ML-DFT-HSE06 gives Na3SbO4(OH)2 (space group P21/m) an ion-clamped dielectric constant of 2.48.
ML-DFT-r2SCAN gives a neutral niobium vacancy (VNb) in Co2Nb (space group Fd-3m) (Nb-rich) a defect formation energy of 2.46 eV.
ML-r2SCAN with HSE06 band edges gives the Al/N-terminated diamond(110) contact (remark: this method failed a lab check) an n-type Schottky barrier height of 2.67 eV.
ML-r2SCAN+rVV10 with HSE06 band edges gives monolayer SnSe on RhTe2 (remark: this method failed a lab check) an n-type Schottky barrier height of 1.31 eV.